# Surrogate-model predictions for materials that may not exist

Within ML-r2SCAN+rVV10 with HSE06 band edges, ZnSe (111)A (F-43m) on top of GaP (111)B (F-43m) is found to have a valence offset (film less substrate) of -0.5 eV.
Within ML-r2SCAN and r2SCAN+rVV10, Rb5LiGe2PtCl14 in #149 is found to have a static dielectric constant of 8.
Within ML-r2SCAN+rVV10 on a learned potential's paths, S interstitial migration in Cd4TeS3 in #215 (path: the easiest) is found to have a migration barrier of 0.5 eV.
Ca/Zn site exchange in CaZn4O8 in #166 (charge: 0) was studied in ML-r2SCAN+U, where its energy to exchange two nearby atoms equals 1.1 eV.
Sr4LaMo3AsSe4S7 in #84 was studied in ML-r2SCAN+rVV10, where its formation energy equals -1.5 eV per atom.
Ra8ZrTi7O24(101) in #107 was studied in ML-r2SCAN, where its surface energy equals 1.1 J/m².
Within ML-HSE06, Ta12WO33 in #1 is found to have a predicted band gap of 3.8 eV.
Within ML-r2SCAN, Ti2Ag5Ir(103) in #140 is found to have a work function of 4.2 eV.
Within ML-r2SCAN, a neutral O vacancy in AgBS2O8 in P4/ncc (O-rich) is found to have a formation energy of 2.2 eV.
Within ML-r2SCAN, Pd2PtSn in P4/mmm is found to have a shear modulus of 67 GPa.
Ta2Cu2NiBPt2 in P2/c was studied in ML-r2SCAN, where its bulk modulus equals 235 GPa.
single-layer α-In2Se3 (tetrahedral In down) contacted by NbN (100) was studied in ML-r2SCAN+rVV10, where its unrelaxed work of separation equals 1.5 J/m².
Cu3Au (111)/ζ-Fe2N-structured Mo2C (101) was studied in ML-r2SCAN+rVV10 (remark: this method failed a lab check), where its work of separation equals 3.1 J/m².
Within ML-r2SCAN+rVV10 with HSE06 band edges, GdAlO3 (110) (Pnma) on top of InP (110) (F-43m) (remark: 4f levels left out) is found to have a valence offset (film less substrate) of -2.8 eV.
CaLaRh2Ga4 in P63mc was studied in ML-r2SCAN, where its plasma frequency equals 4.0 eV.
ThCoGeN in P4/nmm was studied in ML-r2SCAN, where its plasma frequency equals 3.2 eV.
monolayer BiOCl on Hf(0001) was studied in ML-r2SCAN+rVV10, where its unrelaxed work of separation equals 3.9 J/m².
glassy 50.4Ga2O3·17.6Ta2O5·31.9TiO2 was studied in ML-r2SCAN (remark: a learned potential made the glass), where its predicted gap with tail states equals 3.4 eV.
Within ML-r2SCAN+rVV10, glassy 75TiO2·25Nb2O5 (remark: a learned potential made the glass) is found to have a Young's modulus of 98 GPa.
amorphous Ti93Sc7 oxynitride with 31% N was studied in ML-r2SCAN+rVV10 (remark: a learned potential made the glass), where its Young's modulus equals 156 GPa.
Li2O (111) (Fm-3m) with an YH2 (111) (Fm-3m) overlayer was studied in ML-r2SCAN+rVV10 with HSE06 band edges (remark: this method failed a lab check), where its electron barrier equals 3.6 eV.
Within an ML model of a dielectric-dependent hybrid + spin-orbit coupling, the interface of K0.5Na0.5Ta0.25Nb0.75O3 with PbTiO3, (001) orientation, at the in-plane lattice constant of Sr0.5Pb0.5Zr0.25Ge0.75O3 (remark: this method failed a lab check) is found to have a hole barrier from the first layer into the second of -1.2 eV.
Ag (111)/olivine-structured BeAl2O4 (101) was studied in ML-r2SCAN+rVV10 with HSE06 band edges, where its electron barrier equals 4.8 eV.
PdCrSe2 in P-4m2 was studied in ML-HSE06, where its predicted band gap equals 0.0 eV.
LaRh3 deposited on ZnO (0001) was studied in ML-r2SCAN, where its interface energy equals -2.2 J/m².
Within ML-r2SCAN with HSE06 band edges, a Tb dopant on a Ge site in SrBa3Ge2 in #26 (at the allowed chemical potentials that minimize its formation energy) (remark: further charges may be stable) is found to have a formation energy with Fermi level in mid gap of 1.7 eV.
Within ML-r2SCAN+rVV10 with HSE06 band edges, AlAs (100) (F-43m) with a MoB2 (10-14) (R-3m) overlayer (remark: this method failed a lab check) is found to have an electron barrier of 1.1 eV.
Within ML-r2SCAN, a stack with a mixed oxide of calcium (50%) and europium (50%) between amorphous SiO2 and amorphous HfO2 (remark: a learned potential made the glass; this method failed a lab check; the HfO2 is largely crystalline) is found to have a threshold shift of -0.66 V.
Mg10Ni5Ge4OsAu8 in I4/mmm was studied in ML-PBEsol, where its bulk modulus equals 109 GPa.
Within ML-r2SCAN+rVV10, amorphous Al15S60Se25 (remark: a learned potential made the glass) is found to have a formation energy of -0.2 eV/atom.
Within ML-r2SCAN+rVV10, a Sc2O2S (0001) (P63/mmc)/ZrSiS (001) (P4/nmm) junction (remark: this method failed a lab check) is found to have a work of separation of 0.5 J/m².
Within ML-HSE06+D3, BaCdCuMgO2SeF in #129 is found to have a formation energy of -2.1 eV per atom.